README: all listed values are machine-learned estimates of what the stated method would give and should not be cited as calculations or measurements. Some random noise has been added.

The surrogate HSE06 prediction for the pair binding energy (neutral charge states, negative if unbound) of one Ag atom in place of a host Ga atom immediately neighbouring the Cu_i defect in GaN (P63mc) is 3.9 eV.
The table lists the surrogate HSE06 association energy (energy released on pairing, with all species neutral) for bixbyite Sc2O3 containing Bi at a site normally held by O and the Ti_i defect as nearest neighbours as about 2.9 eV.
With surrogate HSE06, the pairwise binding energy for the Cu interstitial in the first coordination shell of a single B vacancy in cubic BN (remark: all defects neutral) is 11.9 eV.
Result for Br substituting for C next to an extra F atom between lattice sites in 4H-SiC (remark: all defects neutral), surrogate HSE06 level, pairwise binding energy: 3.4 eV.
The short answer is that the surrogate HSE06 pair dissociation energy (energy needed to split the neutral pair into isolated neutral defects) for the first-neighbour pair formed by F on the S sublattice and a single Cl adatom in monolayer WS2 is 1.9 eV.
With the surrogate HSE06 functional, the binding energy (energy released when two neutral defects form a neutral pair) for a single Ta interstitial with Ca at a site normally held by Ga as its nearest neighbour in InGaZnO4 works out to 4.08 eV.
For the complex binding energy (sum of the two neutral formation energies minus that of the neutral pair) of the Br-on-As substitution and Al at an interstitial site on neighbouring sites in GaAs, surrogate HSE06 yields 0.9 eV.
Estimated defect binding energy (pair and separate parts all uncharged, positive means bound) for a defect pair in rock-salt MgO with a single F atom replacing O next to one La atom in place of a host Mg atom (surrogate HSE06): 0.84 eV.
Next is one W atom in an interstitial position as a nearest neighbour of Si substituting for O in CeO2 (remark: all defects neutral), where surrogate HSE06 puts the pairwise binding energy at 0.3 eV.
The neutral-pair binding energy that surrogate HSE06 assigns to one Cr atom in place of a host In atom immediately neighbouring a vacancy left by a missing In atom in InP is 0.9 eV.
With exchange and correlation described by surrogate HSE06, the binding energy (drop in energy from two distant neutral defects to one neutral pair) for hexagonal La2O3 containing the Ta interstitial and an interstitial Zn atom as nearest neighbours is about 0.7 eV.
For one Nb atom in an interstitial position adjacent to one N atom in place of a host O atom in SnO2, we find the surrogate HSE06 binding energy (cost of moving the two defects far apart, all species neutral) to be about 3.5 eV.
For a system consisting of monolayer MoTe2 with an extra Ni atom on the monolayer sitting right next to a single Mn adatom, the surrogate HSE06 defect-pair binding energy (all species neutral, positive for attraction) is 1.6 eV.
Next is Ta at a site normally held by Ti immediately neighbouring the Fe_Ti substitutional defect in TiO2 (P42/mnm) (remark: all defects neutral), where surrogate HSE06 puts the defect-pair binding energy at 2.57 eV.
